Surrogate-model predictions

Calculations on substitutional titanium on the silicon site next to the vanadium interstitial in 4H-SiC with ML-estimated HSE06 (remark: shallow levels aren't counted) yield a charge-state transition level (2+/+) under the CBM of 1.89 eV. With ML-estimated r2SCAN, we obtain for the -3 state of Ta(Ga) diffusing via V(Ga) in β-Ga2O3 a migration barrier of 2.48 eV. Calculations on the first-neighbour pair formed by Mn at a site normally held by Ga and W on the Ga sublattice in hexagonal GaN with estimated HSE06 yield a complex binding energy for total charge +2 of 1.03 eV. With ML-estimated HSE06, we obtain for the F_O-Lu_Hf complex in HfO2 (Pca21) a E_B (neutral) of 5.49 eV. Calculations on In on Al's site next to a vacancy of Al in wurtzite AlN (P63mc) with ML-estimated HSE06 (remark: shallow levels aren't counted) yield a CBM-referenced depth of ε(-1/-2) of 3.17 eV. With ML-estimated HSE06, we obtain for boron replacing a hafnium atom paired with a vacant oxygen site in Hf0.5Zr0.5O2 in hafnia's polar orthorhombic form, with Hf and Zr in alternate (001) planes (remark: shallow levels aren't counted) a position of the -3/-5 level above the VBM of 5.45 eV. Calculations on a complex of an interstitial Na atom and substitutional In on the Zr site at nearest-neighbour separation in monoclinic ZrO2 with ML-HSE06 yield a binding energy associated with In_Zr(-1) + Na_i(+1) → In_Zr–Na_i(0) of 0.47 eV. Calculations on Zn substituting for Al next to Ta substituting for Al in alpha-Al2O3 with surrogate HSE06 yield a binding energy of the neutral pair of 5.56 eV.